KGa2Si2AgS8 is known to have a room-temperature ML-estimated thermal conductivity of 0.91 W/(m K). Cu2Mo3N is known to have a room-temperature ML-estimated energy of formation of -0.12 eV/atom. Mg4Sb3 is known to have a room-temperature ML-estimated energy of formation of -0.47 eV/atom. Fe3P7 is known to have a room-temperature ML-estimated energy of formation of -0.61 eV/atom.